Neural-network predictions for real and hypothetical materials (not simulated directly).

formula & symmetry & theory & ε_2^inter(0.75 eV) \\
\hline
rhombohedral Cu₂Sr₃ & #148 & ML-DFT-r2SCAN & 48 \\
tetragonal Sn₂GaSb & #113 & ML-r2SCAN+rVV10 & 6 \\
tetragonal SnCu₂Ca₂ & #127 & ML-DFT-r2SCAN & 37 \\
monoclinic Co₅Mg₃P₄ & #6 & ML-DFT-r2SCAN & 29 \\
tetragonal Pd₂NbHfGe₄ & #99 & ML-DFT-r2SCAN & 44 \\
orthorhombic RhPdSb & #62 & ML-DFT-r2SCAN & 40 \\
BaAu2ZnSn & I-4m2 & ML-DFT-r2SCAN & 31 \\
tetragonal Ag₆PbO₈S & #141 & ML-DFT-r2SCAN & 0.31 \\
trigonal Cu₂CaNdAs₂ & #164 & ML-DFT-r2SCAN & 2.5 \\
CaMgMn2N6 & P-3m1 & ML-DFT-r2SCAN & 15 \\
orthorhombic SnBiIrSe₄ & #74 & ML-r2SCAN+rVV10 & 7 \\
orthorhombic AlIr₂Sr₂ & #71 & ML-DFT-r2SCAN & 23 \\
monoclinic Cr₇Te₈ & #12 & ML-DFT-r2SCAN & 22 \\
tetragonal Rh₆AlSi & #123 & ML-DFT-r2SCAN & 56 \\
Al2Cr2Te5 & P63/mmc & ML-r2SCAN+rVV10 & 6 \\
rhombohedral Cu₉LaSr₂ & #166 & ML-DFT-r2SCAN & 69 \\
tetragonal Sr₁₀Ga₅Si₂₀Pd₉Pt₆ & #115 & ML-DFT-r2SCAN & 38 \\
orthorhombic Cu₅Ni₆Si & #65 & ML-DFT-r2SCAN & 47 \\
tetragonal PdMg₃Y₄ & #123 & ML-DFT-r2SCAN & 37 \\
Zr2Ni2In & Cmmm & ML-DFT-r2SCAN & 41 \\
monoclinic Al₃Ni₇ & #12 & ML-DFT-r2SCAN & 63 \\
trigonal FeGa₃In₄Ba₆ & #164 & ML-DFT-r2SCAN & 33 \\
tetragonal Tc₃Nb & #139 & ML-DFT-r2SCAN & 63 \\
monoclinic AgGa₄Zn₂Sc₅ & #12 & ML-DFT-r2SCAN & 45 \\
orthorhombic IrFe₃Mg₄ & #63 & ML-DFT-r2SCAN & 42 \\
La2YZrS2 & P-6m2 & ML-DFT-r2SCAN & 44 \\
cubic AlCo₄W & #216 & ML-DFT-r2SCAN & 63 \\
Ca2LaGeN & P4/mmm & ML-DFT-r2SCAN & 10 \\
orthorhombic AuAgLa₃ & #63 & ML-DFT-r2SCAN & 48 \\
hexagonal In₂ZnMg₆ & #189 & ML-DFT-r2SCAN & 46 \\
tetragonal Tl₃Th₂ & #83 & ML-DFT-r2SCAN & 58 \\
cubic AuCo₄Te₈ & #216 & ML-DFT-r2SCAN & 27 \\